Machine-learning estimates, not calculations

- NdCd (110) with a cubic La (111) overlayer: estimated r2SCAN+rVV10 work of separation 1.85 J/m²
- Ni3C (01-12) with a HoHg (111) overlayer: estimated r2SCAN+rVV10 work of separation 3.66 J/m²
- Ta (110) with a Ti6O (10-10) overlayer: estimated r2SCAN+rVV10 work of separation 4.23 J/m²
- Ca2PI (0001) with a Mg2Sn (111) overlayer: estimated r2SCAN+rVV10 work of separation 0.24 J/m²
- NiAl (110) coating on YVO4 (100) (zircon type): estimated r2SCAN+rVV10 (remark: this method failed a lab check: a work of adhesion's change between two substrates) work of separation 0.75 J/m²
- Na2Te (111) with a Na2O (111) overlayer: estimated r2SCAN+rVV10 work of separation 0.35 J/m²
- La4Ti3O12 (0001) with an Al (100) overlayer: estimated r2SCAN+rVV10 (remark: this method failed a lab check: work of separation) work of separation 0.85 J/m²
- ZrW2 (111) with a La10Si8O3 (10-10) overlayer: estimated r2SCAN+rVV10 work of separation 3.42 J/m²
- Y (0001) coating on CeO2 (110) (fluorite type): estimated r2SCAN+rVV10 (remark: this method failed a lab check: a work of adhesion's change between two substrates) work of separation 3.43 J/m²
- Sn (101) with a Ti2GaN (10-11) overlayer: estimated r2SCAN+rVV10 work of separation 2.01 J/m²
- Na3As (0001) with a ThN (100) overlayer: estimated r2SCAN+rVV10 (remark: this method failed a lab check: work of separation) work of separation 0.61 J/m²
- LuNbO4 (110) with an Y2C (0001) overlayer: estimated r2SCAN+rVV10 (remark: this method failed a lab check: work of separation) work of separation 1.38 J/m²
- P63/mmc Zr3Al3C5(0001) on P4/mmm TaRu(110): estimated r2SCAN+rVV10 work of separation 3.47 J/m²
- Li2AgSb (110) with a LaZn (111) overlayer: estimated r2SCAN+rVV10 (remark: this method failed a lab check: work of separation) work of separation 1.43 J/m²
- PbBrF (001) with a HoTe (100) overlayer: estimated r2SCAN+rVV10 (remark: this method failed a lab check: work of separation) work of separation 0.65 J/m²
- c-BN (110) with a CoGe (001) overlayer: estimated r2SCAN+rVV10 (remark: this method failed a lab check: work of separation) work of separation 1.73 J/m²